A fitted model's guesses for possibly hypothetical materials (not calculations)

[ML-r²SCAN+rVV10] CsGa(NH2)4 (P4/n): hole mass = 7.7 m_0
[ML-r²SCAN+rVV10] monoclinic K2BeZnP2 (Cm): hole mass = 0.59 m_0
[ML-r²SCAN+rVV10] orthorhombic Rb2KAlSb2 (Ibam): hole mass = 1.41 m_0
[ML-DFT-r2SCAN] Cr4Si2Sb2F23 (I41/a): hole mass = 41 m_0